Estimated by a model fitted to DFT

## Y(0001) deposited on V-terminated VB2(0001) (aluminium diboride type)
ML-predicted r²SCAN+rVV10 results
remark: this method has passed no lab check, and failed one on pairs that react
ideal work of separation: 3.3 J m⁻²

## P63/mmc C(0001) on Fm-3m CdF2(110)
ML-predicted r²SCAN+rVV10 results
remark: this method failed a lab check: work of separation
ideal work of separation: 0.3 J m⁻²